These calculated values have been blurred a little, so none is exact

| Compound | Case | Theory | Result |
|---|---|---|---|
| rock-salt MgO | nearest-neighbour pair of a single Mg vacancy and Na occupying one Mg site | approximate HSE06 | -2/-3 ionization level above the VBM 1.79 eV |
| bixbyite Y2O3 | first-neighbour pair formed by the N_O substitutional defect and N on the O sublattice | approximate HSE06 | transition level for +3/+2 relative to the VBM 1.35 eV |